Neural-network predictions for possibly hypothetical materials (not simulated directly)

With ML-r2SCAN with HSE06's shift, we obtain for glassy Mg–Si–O–N (26 at.% Mg, 19.6 at.% Si, 32.6 at.% O and 21.7 at.% N) (remark: a learned potential made the glass; this method failed a lab check) an index of refraction at 633 nm of 1.792.
With ML-r2SCAN with HSE06's shift, we obtain for amorphous Al55Zr45 oxynitride with 11% N (remark: a learned potential made the glass; this method failed a lab check) an index of refraction at 633 nm of 2.018.
Calculations on amorphous In31B28Sn25Hf16 oxide with ML-r2SCAN with HSE06's shift (remark: a learned potential made the glass; this method failed a lab check) yield an index of refraction at 633 nm of 1.942.
Calculations on amorphous P51Si19Y17La13 oxide with ML-r2SCAN with HSE06's shift (remark: a learned potential made the glass; this method failed a lab check) yield an index of refraction at 633 nm of 1.641.
Calculations on amorphous C95Al5 oxynitride with 27% N with ML-r2SCAN with HSE06's shift (remark: a learned potential made the glass; this method failed a lab check) yield an index of refraction at 633 nm of 1.745.
Calculations on glassy In20.3W8.8Zr4.7O66.2 with ML-r2SCAN with HSE06's shift (remark: a learned potential made the glass; this method failed a lab check) yield an index of refraction at 633 nm of 2.075.
Calculations on glassy Bi18.2Nb15.5O66.2 with ML-r2SCAN with HSE06's shift (remark: a learned potential made the glass; this method failed a lab check) yield an index of refraction at 633 nm of 2.300.
With ML-r2SCAN with HSE06's shift, we obtain for glassy Pb32.1Zr6.7Al3.6Ti2.2O55.4 (remark: a learned potential made the glass; this method failed a lab check) an index of refraction at 633 nm of 2.301.
Calculations on glassy Zn35.8Ge6.4Ga3.7O54.1 with ML-r2SCAN with HSE06's shift (remark: a learned potential made the glass; this method failed a lab check) yield an index of refraction at 633 nm of 1.968.
Calculations on glassy Al38.7Ba1.6O59.7 with ML-r2SCAN with HSE06's shift (remark: a learned potential made the glass; this method failed a lab check) yield an index of refraction at 633 nm of 1.674.
With ML-r2SCAN with HSE06's shift, we obtain for glassy Al14.7Te14Hf7.2O64.2 (remark: a learned potential made the glass; this method failed a lab check) an index of refraction at 633 nm of 1.962.
Calculations on amorphous As65Zn24Ti11 oxide with ML-r2SCAN with HSE06's shift (remark: a learned potential made the glass; this method failed a lab check) yield an index of refraction at 633 nm of 1.856.